Estimates for ideal, clean interfaces

estimated r²SCAN+rVV10 predicts that pyrochlore Bi2Ru2O7(110)/orthorhombic CaCl2(010) (remark: this method failed a lab check: work of separation) has a work of separation W_sep of 0.71 J/m².